1. tetragonal Sr5ZrAg2F20 in P4/nbm, #125: ML-DFT (r2SCAN) estimated band gap 1.27 eV
2. EuRh2Be2 in I4/mmm: ML-DFT (r2SCAN) estimated band gap 0.00 eV